Compound & Space group & Case & Theory & Remark & Result \\
\hline
GdZrPt2Ga2 & R-3m, #166 & - & ML-r2SCAN & - & plasma frequency 4.31 eV \\
Y2SbSe & R-3m & - & ML-r2SCAN & - & formation energy -1.71 eV/atom \\
1L MoS2 on a WSi2(110) electrode & - & - & ML-r2SCAN+rVV10 with HSE06 band edges & this method failed a lab check & electron barrier 0.50 eV \\
HfMoHg(211) surface & Imma, #74 & - & ML-r2SCAN & - & surface energy 1.66 J/m2 \\
MgGa2GeP4(100) surface & Pmn21, #31 & from the bulk band edges & ML-r2SCAN & - & ionization energy 5.47 eV \\
Er(IO3)3 & P21/c & - & ML-r2SCAN & - & formation energy -1.08 eV/atom \\
TiPd7O16 & P-4, #81 & - & ML-r2SCAN & - & mean lattice thermal conductivity with one isotope of each element at 300 K by the Boltzmann equation in r2SCAN 30.0 W/(m K) \\
a-Ge31Si13Te28Se28 (at.%) & - & - & ML-r2SCAN+D3 & a learned potential made the glass & formation energy -0.08 eV/atom \\
AgCl(100) (Fm-3m) deposited on BaTiO3(100) (P4mm) & - & - & ML-r2SCAN+rVV10 with HSE06 band edges & - & valence offset (film less substrate) 1.36 eV \\
1L WSSe (S side down) on a Ru(0001) electrode & - & - & ML-r2SCAN+rVV10 & - & unrelaxed work of separation 1.46 J/m² \\
Hf2Nb2Mn & I4/mmm, #139 & - & ML-r2SCAN & - & estimated band gap 0.00 eV \\
In0.125Ga0.875As0.625P0.375/GaAs0.6875P0.3125 on GaAs(001) & - & - & ML-HSE06 with spin–orbit coupling & this method failed a lab check & hole barrier from the first layer into the second -0.04 eV \\
Mg3SnP2Se2 & Pnma, #62 & - & ML-r2SCAN and r2SCAN+rVV10 & - & static dielectric constant 9.5 \\
Sr2Ca4Al9Ag6 & P2/c & - & ML-r2SCAN & - & plasma frequency 3.04 eV \\
Na3PdC2 & R-3m, #166 & - & ML-vdW-DF-cx & - & formation energy 0.08 eV/atom \\
YGa3(111) surface & Pm-3m, #221 & - & ML-r2SCAN & - & work function 3.99 eV \\
LuV2C2 & Immm, #71 & - & ML-r2SCAN & - & estimated band gap 0.00 eV \\
C16H20Br4CdN6O8 & P-1, #2 & - & ML-HSE06 & - & estimated band gap 3.60 eV \\
a-Si5Sb52Te29Se14 (at.%) & - & - & ML-r2SCAN+rVV10 & a learned potential made the glass & formation energy 0.00 eV/atom \\
amorphous Cu73Ta21Zr6 oxide & - & - & ML-r2SCAN with HSE06's shift & a learned potential made the glass; this method failed a lab check & estimated Tauc gap 3.80 eV \\
Mg8Mn5In5Cu4 & P-6, #174 & - & ML-HSE06 & - & estimated band gap 0.00 eV \\
a-Si0.52B0.48O0.79N0.647 & - & - & ML-r2SCAN+rVV10 & a learned potential made the glass & density 2.28 g/cm³ \\
Mg(OH)2 bilayer & - & - & ML-r2SCAN+rVV10 & this method failed a lab check & work of separation 0.553 J/m² \\
Sr5Ga6O14 & P21/c, #14 & substitutional lithium on the strontium site & ML-HSE06 & further charges may be stable & transition level above valence band (0/-1) 0.86 eV \\
Mo2C contact on ZnO(10-10) & - & - & ML-r2SCAN & - & interface energy 1.68 J/m² \\
β-Al1.25Ga0.75O3/β-Ga2O3 on β-Al1.5Ga0.5O3(−201) & - & - & an ML model of a dielectric-dependent hybrid with spin–orbit coupling & this method failed a lab check & electron barrier from the first layer into the second -1.15 eV \\
SnTeO4 & P-1, #2 & - & ML-r2SCAN+rVV10 & without LO-TO splitting & highest zone-center phonon frequency 772 cm-1 \\
GdZrSiPd2 & I4/mmm, #139 & - & ML-r2SCAN & - & bulk modulus 127 GPa \\
amorphous SiO2/HfO2 stack with an oxide layer whose cations are 50% calcium and 50% sodium & - & - & ML-r2SCAN & a learned potential made the glass; this method failed a lab check; the HfO2 is largely crystalline & threshold shift -1.264 V \\
amorphous Ge16Sb10Te61Se13 & - & - & ML-r2SCAN+rVV10 & a learned potential made the glass & density 5.40 g/cm³ \\
Cd2SnGeAs4 & I-4, #82 & substitutional lithium on the cadmium site & ML-DD-RSH-CAM & further charges may be stable & transition level above valence band (0/-1) 0.00 eV \\
half-Heusler TmPtSb & - & substitutional tin on the antimony site, in the growth limit that most favours this defect & ML-r2SCAN with HSE06 band edges & further charges may be stable & formation energy with Fermi level in mid gap -0.49 eV \\